These calculated values have been blurred a little, so none is exact.

What does approximate hybrid DFT (HSE06) give for the E$_{mig}$ along [0 0 1] of Mn migration by the interstitial mechanism in SnO2 (P42/mnm, rutile, charge +3, unpaired electrons: 4)? about 0.50 eV.
What does approximate hybrid DFT (HSE06) give for the E$_m$ (3D) of $\mathrm{Va_{Ga}}$-mediated $\mathrm{Be_{Ga}}$ diffusion in gallium(III) antimonide (F$\bar{4}$3m, No. 216, zinc-blende, 4- charge state) (remark: The guest and the vacancy have formal charges of one sign, so they may repel, and be kept together only by the definition)? 1.6 eV.
The entry for $\mathrm{He_{i}}$ diffusion in tin(II) oxide (P4/nmm, No. 129, tetragonal, neutral charge state) records the approximate hybrid DFT (HSE06) ΔE$_m$ for migration in the (0 0 1) plane as 0.4 eV.
For the E$_{mig}$ along [0 0 1] of $\mathrm{K_{i}}$ diffusion in titanium(IV) oxide (P4$_2$/mnm, No. 136, rutile, 1+ charge state), approximate hybrid DFT (HSE06) yields about 1.6 eV.
